Estimates from a network trained on simulations for known or invented materials (not simulated directly)

According to ML-HSE06, La3Si6N11 [P4bm] has an electronic polarizability volume of 34.4 Å³ per formula unit.

At the ML-r2SCAN level, Mn5Ga2Co3O20 [No. 26] shows an electronic polarizability volume of 47.3 Å³ per formula unit.

At the ML-HSE06 level, Cs2RbRhF6 [No. 225] shows an electronic polarizability volume of 14.1 Å³ per formula unit.

At the ML-r2SCAN level, BaSi4Ge10 [No. 40] shows an electronic polarizability volume of 61.0 Å³ per formula unit.

At the ML-HSE06 level, Hf5Ti10Zn3O33 [No. 62] shows an electronic polarizability volume of 57.7 Å³ per formula unit.

According to ML-HSE06, MgFe2Si2O8 [P-1] has an electronic polarizability volume of 15.5 Å³ per formula unit.

According to ML-HSE06, Zn3Rh2Se6 [P21] has an electronic polarizability volume of 42.2 Å³ per formula unit.

At the ML-HSE06 level, Sr3CaGe2O6 [No. 164] shows an electronic polarizability volume of 22.6 Å³ per formula unit.